{"formula": "In0.8125Al0.1875As0.4375P0.5625/InAs0.125P0.875 on Zn0.25Cd0.3125Mg0.4375S0.75Se0.25(001)", "xc": "ML-HSE06 with spin–orbit coupling", "predicted energy gap of the first layer [eV]": 1.33}